ML-r2SCAN+rVV10 predicts that amorphous Nb37Ti31W19Zr13 oxide (remark: a learned potential made the glass) has a mean coordination of the cations of 5.6.